Machine-learning estimates for real and hypothetical materials (not calculations)

Compound; Space group; Case; Method; Remark; Result
HfZrSnO6 (hafnium zirconium tin oxide); P4_2/mnm; (001) face, from the bulk band edges; ML-hybrid DFT (HSE06); -; ionization potential 7.36 eV
Au on a ZnTe(110) substrate; -; -; ML-DFT (r2SCAN); -; interface energy 0.72 J/m²
TlSrHfSbO6; F-43m; -; ML-DFT (r2SCAN); -; estimated band gap 2.88 eV
MgHfSi2O7; Imma; -; ML-DFT (r2SCAN); -; hole mass 1.85 m_e
intermetallic Nb2Co5Ir; Amm2; (311) face; ML-DFT (r2SCAN); -; surface energy 2.62 J/m²
K2Al3Ni3Sb4Pt8; R3m; -; ML-r2SCAN+rVV10; -; estimated band gap 0.00 eV
P63/mmc Mg(0001) on I41/amd YPO4(110); -; -; ML-r2SCAN+rVV10 with HSE06 band edges; this method failed a lab check; electron barrier 2.17 eV
indium oxide iodide (InOI); P2_1/c; (20-1) face; ML-r2SCAN+rVV10; -; surface energy 0.24 J/m²
R-3m SrCN2(01-12) on I41/amd YVO4(100); -; -; ML-r2SCAN+rVV10 with HSE06 band edges; -; valence offset (film less substrate) 2.23 eV
Ta3Sc on Al2O3; -; -; ML-DFT (r2SCAN); "a learned potential made the glass; this method failed a lab check"; effective work function 3.58 eV
film of cubic SrTl(111) on TiO2(100) [P4_2/mnm]; -; -; ML-r2SCAN+rVV10; this method failed a lab check; work of separation 1.36 J/m²
In4S3Cl3; P-31m; -; ML-r2SCAN+rVV10; -; hole mass 2.03 m_e
tetragonal Zr5Te4(110)/α-ThSiO4(110) stack; -; -; ML-r2SCAN+rVV10 with HSE06 band edges; this method failed a lab check; electron barrier 1.55 eV
K3Ac6CuSi6O23; C2/c; -; ML-r2SCAN+U; -; estimated band gap 3.12 eV
LiPO3; R-3c; (10-11) surface, from the bulk band edges; ML-DFT (r2SCAN); -; ionization potential 8.08 eV
MnIrP8 (manganese iridium phosphide); C2/c; (110) face; ML-DFT (r2SCAN); -; work function 5.19 eV